- ZrHfSc3CN4 (P6_3mc): ML-r²SCAN bulk modulus B0 226 GPa
- Tm2Re3Si4 (P21/c): ML-r²SCAN bulk modulus B0 186 GPa